Estimates, from a fitted model

Columns: ML-estimated energy gap [eV]; ML-estimated thermal conductivity [W/(m K)]; ML-estimated highest optical phonon frequency [cm-1]; ML-estimated static permittivity; ML-estimated formation enthalpy [eV/atom]
SiS0.04Se1.96, 1.85 3.70 510 6.2 -0.60
YCu0.9Ni0.1OSe, 2.27 2.00 520 18.0 -2.17
Zn2AsBiO6, 3.04 1.79 868 14.4 -1.58
Na2KP (#225), 1.46 1.80 182 15.0 -0.47
Na2SrV4O11.88S0.12, 2.89 1.82 1022 8.0 -2.54
ZnCd2O3, 2.69 6.7 504 13.5 -1.46
HgNiO2, 1.79 5.7 656 10.4 -0.87
K2Cd3(SeO3)4, 4.72 1.36 809 8.4 -1.33
YbCoS3, 0.71 2.72 359 17.4 -1.28
YbV2BO8, 3.49 3.78 1186 10.5 -2.87
AgSc(SeO3)2, 4.13 1.31 866 10.6 -1.59
MnGe0.9Si0.1Te3 (#148), 0.54 1.05 338 17.1 -0.29
SrP2Si (#122), 1.99 5.8 513 15.4 -0.85
SiAg2BeSe4, 2.77 0.52 511 8.8 -0.49
ZrCuHgS3, 1.25 0.85 351 30.0 -0.99
Ba4Ge3S9Br2, 2.86 0.78 445 9.5 -1.55